A fitted model's guesses for real and hypothetical materials (not first-principles results)

Formula	Method	Remark	Estimated Tauc gap [eV]
amorphous In27Te26Se25Ga22	ML-r2SCAN with HSE06's shift	a learned potential made the glass; this method failed a lab check	0.90
amorphous P55S27Si18	ML-r2SCAN with HSE06's shift	a learned potential made the glass; this method failed a lab check	1.92
amorphous In75Hf17Sn8 oxide	ML-r2SCAN with HSE06's shift	a learned potential made the glass; this method failed a lab check	2.54
amorphous Al2O3-HfO2-ZrO2-TiO2 (molar ratio 22:29.3:29.3:19.5)	ML-r2SCAN with HSE06's shift	a learned potential made the glass; this method failed a lab check	4.41
amorphous Hf61Sr25La14 oxide	ML-r2SCAN with HSE06's shift	a learned potential made the glass; this method failed a lab check	5.48
amorphous HfO2-SiO2-ZrO2 (22 mol% SiO2 and 13 mol% ZrO2, balance HfO2)	ML-r2SCAN with HSE06's shift	a learned potential made the glass; this method failed a lab check	5.53
amorphous Ta2O5-HfO2-K2O (molar ratio 35.3:49.6:15)	ML-r2SCAN with HSE06's shift	a learned potential made the glass; this method failed a lab check	4.89
amorphous Se56Te25Sb19	ML-r2SCAN with HSE06's shift	a learned potential made the glass; this method failed a lab check	0.88